Output of a DFT surrogate

ML-r2SCAN run on PtCaF6 [#148] finished: valence band DOS mass = 17.6 m_e
ML-r2SCAN run on CoBa2F8 [#12] finished: valence band DOS mass = 12.4 m_e